## bilayer of CuC6N6H4O2
ML-r2SCAN+rVV10 results
remark: this method failed a lab check
energy per unit area required to separate the layers: 0.26 J/m2

## bilayer of LaSe3
ML-r2SCAN+rVV10 results
remark: this method failed a lab check
energy per unit area required to separate the layers: 0.34 J/m2

## bilayer of AcOBr
ML-r2SCAN+rVV10 results
remark: this method failed a lab check
energy per unit area required to separate the layers: 0.35 J/m2

## bilayer of BaP2F12
ML-r2SCAN+rVV10 results
remark: this method failed a lab check
energy per unit area required to separate the layers: 0.20 J/m2

## bilayer of RuFeTe2
ML-r2SCAN+rVV10 results
remark: this method failed a lab check
energy per unit area required to separate the layers: 0.36 J/m2

## bilayer of CrCu2S4
ML-r2SCAN+rVV10 results
remark: this method failed a lab check
energy per unit area required to separate the layers: 0.32 J/m2

## bilayer of Ti2SbTe2
ML-r2SCAN+rVV10 results
remark: this method failed a lab check
energy per unit area required to separate the layers: 0.38 J/m2

## bilayer of P2O3
ML-r2SCAN+rVV10 results
remark: this method failed a lab check
energy per unit area required to separate the layers: 0.21 J/m2

## bilayer of TiWTe4
ML-r2SCAN+rVV10 results
remark: this method failed a lab check
energy per unit area required to separate the layers: 0.36 J/m2

## bilayer of ZnTeO3(H2O)
ML-r2SCAN+rVV10 results
remark: this method failed a lab check
energy per unit area required to separate the layers: 0.38 J/m2

## bilayer of ZrTeS
ML-r2SCAN+rVV10 results
remark: this method failed a lab check
energy per unit area required to separate the layers: 0.28 J/m2

## bilayer of YAsS4
ML-r2SCAN+rVV10 results
remark: this method failed a lab check
energy per unit area required to separate the layers: 0.23 J/m2

## bilayer LiNH3Cl
ML-r2SCAN+rVV10 results
remark: this method failed a lab check
energy per unit area required to separate the layers: 0.36 J/m2

## bilayer of TiNbSe4
ML-r2SCAN+rVV10 results
remark: this method failed a lab check
energy per unit area required to separate the layers: 0.36 J/m2

## bilayer of YGaI
ML-r2SCAN+rVV10 results
remark: this method failed a lab check
energy per unit area required to separate the layers: 0.24 J/m2

## bilayer of PtPSe3
ML-r2SCAN+rVV10 results
remark: this method failed a lab check
energy per unit area required to separate the layers: 0.30 J/m2